Surrogate-model predictions

Q: What does estimated r2SCAN+rVV10 give for a Fe(110) coating on Y2SiO5(−111) (remark: this method failed a lab check: a work of adhesion's change between two substrates)?
A: The interface separation energy is 1.38 J m-2.

Task: estimate the estimated r2SCAN+rVV10 result for the cubic Sc3InN(100)/tetragonal HfH2(112) interface.
Answer: work of separation per unit area 2.74 J m-2

Task: estimate the estimated r2SCAN+rVV10 result for the CsCl-type HoHg(111)/hexagonal Dy(10-10) interface.
Answer: work of separation per unit area 2.31 J m-2

Q: What does estimated r2SCAN+rVV10 give for Cmcm CaAg(010) on Pm-3m YZn(110)?
A: The work of separation per unit area is 1.47 J m-2.